# Neural-network predictions for real and hypothetical materials (not first-principles results)

With an ML model of the study of adsorption in HSE06+D4 (starting from r2SCAN+rVV10's structures), we obtain for an Au₆Rh₄Ni₃Nb₂(100) slab (No. 25) an adsorption energy of S by HSE06+D4 of -1.45 eV. Calculations on the (121) surface of BiSmGa2O6 (P21/m) with an ML model of the study of adsorption in HSE06 (starting from r2SCAN's structures) yield an adsorption energy of OH by HSE06 of 1.22 eV. With ML-BEEF-vdW, on RPBE's structures, we obtain for the (001) surface of Hf2PTe2 (I4/mmm) an adsorption energy of H by BEEF-vdW of 0.93 eV. With ML-RPBE, we obtain for the (0001) surface of Zr2Ru3Au (P63/mmc) an adsorption energy of H by RPBE of -0.56 eV. Calculations on a Sc₅Se₄S(0001) slab (No. 166) with an ML model of the study of adsorption in HSE06+D4 (starting from r2SCAN's structures) yield an adsorption energy of F by HSE06+D4 of -3.06 eV. Calculations on an Al₄SiC₂(0001) slab (No. 166) with ML-r2SCAN meta-GGA yield an adsorption energy of H by r2SCAN of 0.20 eV. With an ML model of the study of adsorption in HSE06+D4 (starting from r2SCAN's structures), we obtain for the (012) surface of Ho2Cr2O7 (P1) an adsorption energy of H by HSE06+D4 of -1.63 eV. Calculations on a Co₂FeTi₃(112) slab (No. 123) with ML-r2SCAN meta-GGA yield an adsorption energy of C by r2SCAN of 0.66 eV. With ML-RPBE, we obtain for a Rh₃Pt(211) slab (No. 221) an adsorption energy of N by RPBE of -0.18 eV. Calculations on a MnY₆S₂(11-20) slab (No. 189) with ML-RPBE yield an adsorption energy of CH3 by RPBE of -0.06 eV. With ML-r2SCAN meta-GGA, we obtain for an AuAgMg₂(113) slab (No. 123) an adsorption energy of OH by r2SCAN of -1.43 eV. Calculations on the (110) surface of ThCo (F-43m) with ML-r2SCAN meta-GGA yield an adsorption energy of OH by r2SCAN of -2.03 eV. Calculations on a Sc₂RhZr(201) slab (No. 59) with ML-r2SCAN meta-GGA yield an adsorption energy of N by r2SCAN of -3.36 eV. Calculations on a Ga₂InGe(01-12) slab (No. 166) with ML-RPBE yield an adsorption energy of H by RPBE of 0.28 eV. Calculations on a WTi₃C₄(01-18) slab (No. 166) with ML-RPBE yield an adsorption energy of S by RPBE of -0.82 eV. With ML-r2SCAN meta-GGA, we obtain for a V₂Mn₃Ti₃Ca₂O₁₃(100) slab (No. 91) an adsorption energy of H by r2SCAN of -0.48 eV.